Task: estimate the ML-r2SCAN+rVV10 result for amorphous Si85In9Te6 oxide (remark: a learned potential made the glass).
Answer: per-atom formation energy -2.75 eV atom⁻¹

Task: estimate the ML-r2SCAN+rVV10 result for amorphous Sn36Zn25In20B19 oxide (remark: a learned potential made the glass).
Answer: per-atom formation energy -1.87 eV atom⁻¹

Q: What does ML-r2SCAN+rVV10 give for amorphous germanium zinc oxide (Zn/(Ge+Zn) = 0.41) (remark: a learned potential made the glass)?
A: The per-atom formation energy is -1.69 eV atom⁻¹.

Task: estimate the ML-r²SCAN result for Ca-Ti-Fe glass (24 at.% Ti and 11 at.% Fe, balance Ca) (remark: a learned potential made the glass).
Answer: per-atom formation energy 0.19 eV atom⁻¹

Task: estimate the ML-r²SCAN result for Fe-Zr-Ta-Si glass (9 at.% Zr, 7 at.% Ta and 4 at.% Si, balance Fe) (remark: a learned potential made the glass).
Answer: per-atom formation energy 0.06 eV atom⁻¹

Q: What does ML-r2SCAN+rVV10 give for amorphous niobium zirconium germanium oxide (Zr/(Nb+Zr+Ge) = 0.21, Ge/(Nb+Zr+Ge) = 0.15) (remark: a learned potential made the glass)?
A: The per-atom formation energy is -2.85 eV atom⁻¹.

Q: What does ML-r2SCAN+rVV10 give for amorphous P4Ga88Te8 (remark: a learned potential made the glass)?
A: The per-atom formation energy is 0.06 eV atom⁻¹.

Q: What does ML-r2SCAN+rVV10 give for amorphous In49Zn31Ga20 oxide (remark: a learned potential made the glass)?
A: The per-atom formation energy is -1.76 eV atom⁻¹.

Q: What does ML-r2SCAN+rVV10 give for amorphous titanium zinc zirconium oxide (Zn/(Ti+Zn+Zr) = 0.42, Zr/(Ti+Zn+Zr) = 0.08) (remark: a learned potential made the glass)?
A: The per-atom formation energy is -2.79 eV atom⁻¹.

Task: estimate the ML-r2SCAN+rVV10 result for amorphous Ni41Nb36Ta23 oxide (remark: a learned potential made the glass).
Answer: per-atom formation energy -2.59 eV atom⁻¹

Q: What does ML-r2SCAN+rVV10 give for amorphous La-Ge-As (28 at.% Ge and 19 at.% As, balance La) (remark: a learned potential made the glass)?
A: The per-atom formation energy is -0.95 eV atom⁻¹.

Q: What does ML-r2SCAN+rVV10 give for amorphous P65Ba35 oxide (remark: a learned potential made the glass)?
A: The per-atom formation energy is -2.71 eV atom⁻¹.

Q: What does ML-r2SCAN+rVV10 give for amorphous Co-Si-C (43 at.% Si and 3 at.% C, balance Co, 2.618 g/cm3) (remark: a learned potential made the glass)?
A: The per-atom formation energy is -0.03 eV atom⁻¹.

Task: estimate the ML-r²SCAN result for amorphous Ti-Si-Te (12 at.% Si and 7 at.% Te, balance Ti) (remark: a learned potential made the glass).
Answer: per-atom formation energy -0.25 eV atom⁻¹

Task: estimate the ML-r2SCAN+rVV10 result for amorphous SiScZrON (23.5 at.% Si, 10.1 at.% Sc, 2.5 at.% Zr, 56.8 at.% O and 7 at.% N) (remark: a learned potential made the glass).
Answer: per-atom formation energy -2.98 eV atom⁻¹

Task: estimate the ML-r2SCAN+rVV10 result for amorphous Te-As-Sb (31 at.% As and 19 at.% Sb, balance Te) (remark: a learned potential made the glass).
Answer: per-atom formation energy 0.08 eV atom⁻¹